Estimates for ideal, clean interfaces

Fm-3m Ac(111) on Cmcm ScSi(001) by estimated r2SCAN+rVV10 → ideal work of separation (W_sep) 1.87 J m-2
Cmcm SrSn(001)/Fm-3m ScS(100) interface by estimated r2SCAN+rVV10 → ideal work of separation (W_sep) 0.69 J m-2